# Estimates from a network trained on simulations for real and hypothetical materials (not calculations)

When monoclinic Cd12Ga2Ag2Pb3Cl38 (P2) is calculated with ML-r2SCAN+rVV10, the formation enthalpy is -1.35 eV per atom. We ran ML-RPBE on a (10-12)-oriented hexagonal URh2Sn surface (P63/mmc) and found that its S adsorption energy (RPBE) is -1.94 eV. We ran ML-DFT-HSE06 on monoclinic AgCuGaF6 (C2/c) and found that its electronic dielectric constant is 2.31. When a (10-12)-oriented trigonal Ta2CSe2 surface (P-3m1) is calculated with ML-DFT-r2SCAN, the electron work function is 4.87 eV. We ran ML-r2SCAN+rVV10 on hexagonal WSeS (P63mc) (remark: without LO-TO splitting) and found that its highest Γ-point phonon frequency is 423 cm^-1. When cubic HfOsIrAl (F-43m) is calculated with ML-DFT-HSE06, the estimated electronic band gap is 0.64 eV. We ran ML-DFT-r2SCAN on triclinic As2O5 (P-1) and found that its CBM effective mass is 0.40 m₀. We ran ML-DFT-r2SCAN on the (011) surface of NaGaSiO4 (Pna21) and found that its ionization potential is 6.30 eV. We ran ML-r2SCAN with HSE06 band edges on MoAl5/CdZnTe2(110) (remark: this method failed a lab check) and found that its electron injection barrier is 0.48 eV. When Se on In's site in In2Se2Te (I41md) is calculated with ML-DFT-HSE06 (remark: further charges may be stable), the (+1/0) thermodynamic transition level above the valence band edge is 0.60 eV. When a (013)-oriented orthorhombic IrPdZnIn surface (Pmmm) is calculated with ML-DFT-r2SCAN, the E_ads(H) from r2SCAN is -0.74 eV. We ran ML-DFT-r2SCAN on a-Ga-Mg-O (cation ratio Ga:Mg = 84:16) (remark: a learned potential made the glass) and found that its static dielectric constant is 11.0. We ran ML-DFT-r2SCAN on monoclinic Mg9Cu2Ge6Ir4 (Cm) and found that its formation enthalpy is -0.38 eV per atom. We ran ML-DFT-r2SCAN on the Ru–Tl antisite pair in orthorhombic La3Ru2Zn3Tl (Amm2) (charge: 0) and found that its energy cost of swapping two nearby atoms is 0.79 eV. When a (110)-oriented tetragonal Sc2Zn2Pt surface (P4/mbm) is calculated with ML-DFT-r2SCAN, the surface energy γ is 1.53 J/m^2. When the (113) surface of Hf2Ru4SnMg (P4/mmm) is calculated with ML-DFT-r2SCAN, the electron work function is 4.08 eV.